{"formula": "Ni2GaSbO6", "sg": "R3", "xc": "ML-DFT-r2SCAN", "predicted band gap Eg [eV]": 1.80}
{"formula": "hexagonal AlSnS₂", "sg": "P-62m", "xc": "ML-vdW-DF3-opt2", "predicted band gap Eg [eV]": 0.00}
{"formula": "orthorhombic Ti₃ZnAl₂", "sg": "Cmmm", "xc": "ML-DFT-r2SCAN", "predicted band gap Eg [eV]": 0.00}
{"formula": "orthorhombic Ca₅GePdO₉", "sg": "Pca2₁", "xc": "ML-r²SCAN+rVV10", "predicted band gap Eg [eV]": 1.63}
{"formula": "SrCaYZn2Au4", "sg": "P21", "xc": "ML-DFT-r2SCAN", "predicted band gap Eg [eV]": 0.00}
{"formula": "tetragonal Ga₁₂CoSn₃", "sg": "P4/mmm", "xc": "ML-DFT-r2SCAN", "predicted band gap Eg [eV]": 0.00}
{"formula": "triclinic C₈H₁₂BFN₄Se₂Zn", "sg": "P-1", "xc": "ML-r²SCAN+rVV10", "predicted band gap Eg [eV]": 3.31}
{"formula": "GeSn2As2", "sg": "I41/amd", "xc": "ML-DFT-r2SCAN", "predicted band gap Eg [eV]": 0.00}
{"formula": "BaTiO2", "sg": "I4", "xc": "ML-r²SCAN+U+rVV10", "predicted band gap Eg [eV]": 0.27}
{"formula": "hexagonal EuHgPb", "sg": "P6₃mc", "xc": "ML-DFT-r2SCAN", "predicted band gap Eg [eV]": 0.00}
{"formula": "monoclinic Hf₃Fe₂Ge₄", "sg": "C2/m", "xc": "ML-DFT-r2SCAN", "predicted band gap Eg [eV]": 0.00}
{"formula": "C9H3N3", "sg": "C2/c", "xc": "ML-r²SCAN+rVV10", "predicted band gap Eg [eV]": 3.20}